Properties predicted by machine learning.

Sr₃Ga₇AgIrPd in I4̄m2 by ML-r2SCAN meta-GGA => Drude plasma frequency 3.92 eV
Be₁₅Zn₄Hg₅Au₂₄S₈ in Pmmm by ML-r2SCAN meta-GGA => Drude plasma frequency 3.78 eV
La₆Ga₂Cu₅Rh₂Au₂ in P1 by ML-r2SCAN meta-GGA => Drude plasma frequency 2.51 eV
CrMnRh₆ in P2/m by ML-r2SCAN meta-GGA => Drude plasma frequency 4.18 eV
Lu₁₀Sb₃Te₃ in P6̄2m by ML-r2SCAN+rVV10 => Drude plasma frequency 2.78 eV
YSrRhAs in Amm2 by ML-r2SCAN+rVV10 => Drude plasma frequency 2.68 eV
ScSr₂In₂ in P2₁/m by ML-r2SCAN meta-GGA => Drude plasma frequency 1.82 eV
YZrBRh in Fddd by ML-r2SCAN meta-GGA => Drude plasma frequency 2.70 eV
Ta₂Ni₃Rh₃ in Pmmm by ML-r2SCAN meta-GGA => Drude plasma frequency 3.55 eV
CaAg₂Sn₂ in I4/mmm by ML-r2SCAN meta-GGA => Drude plasma frequency 5.62 eV
LaPdGe in Pmmn by ML-r2SCAN meta-GGA => Drude plasma frequency 2.56 eV
Rb₂Cu₂ScTe₄ in C2/m by ML-r2SCAN+rVV10 => Drude plasma frequency 2.01 eV
Sc₃Ir₂Si₄ in C2/m by ML-r2SCAN meta-GGA => Drude plasma frequency 3.00 eV
SrAg₂AlGe in Imm2 by ML-r2SCAN meta-GGA => Drude plasma frequency 4.61 eV
Ca₂AsSi in Amm2 by ML-r2SCAN meta-GGA => Drude plasma frequency 2.54 eV
OAu₂Al₂ in I4/mmm by ML-r2SCAN meta-GGA => Drude plasma frequency 5.80 eV
BaSc₅Pd₂ in Immm by ML-r2SCAN meta-GGA => Drude plasma frequency 2.29 eV
LiZrAuCu in F4̄3m by ML-r2SCAN meta-GGA => Drude plasma frequency 4.68 eV
La₁₀FeNi₂ in C2/m by ML-r2SCAN meta-GGA => Drude plasma frequency 1.90 eV
Mg₃Pt₂Au in P4/mmm by ML-r2SCAN meta-GGA => Drude plasma frequency 7.00 eV
Ba₄Mg₂Sc₃Ti₃ in P3̄m1 by ML-r2SCAN meta-GGA => Drude plasma frequency 1.75 eV
Y₄RhIn in C2/c by ML-r2SCAN meta-GGA => Drude plasma frequency 1.93 eV
MgNbPd₂Au in C2/m by ML-r2SCAN meta-GGA => Drude plasma frequency 4.01 eV
La₂Ag₂In in C2/m by ML-r2SCAN meta-GGA => Drude plasma frequency 2.45 eV
Ti₂Ni₁₅Sn₄B₄Rh₁₅ in Pmm2 by ML-r2SCAN meta-GGA => Drude plasma frequency 2.37 eV
La2FeGe3 in P6/mmm by ML-r2SCAN meta-GGA => Drude plasma frequency 1.77 eV
YZnAu2 in Pmmn by ML-r2SCAN meta-GGA => Drude plasma frequency 5.17 eV
LaScNi₂Ga₂ in P3̄m1 by ML-r2SCAN meta-GGA => Drude plasma frequency 3.88 eV
Ce₄Cu₄Ni₃P₈ in Amm2 by ML-r2SCAN meta-GGA => Drude plasma frequency 1.63 eV
Hf₃ScMnPt₅ in R3̄m by ML-r2SCAN meta-GGA => Drude plasma frequency 3.58 eV
Cu2FeHf3(PO4)6 in P1 by ML-r2SCAN+U => Drude plasma frequency 0.27 eV
CaCu6Ga6 in Immm by ML-r2SCAN meta-GGA => Drude plasma frequency 5.49 eV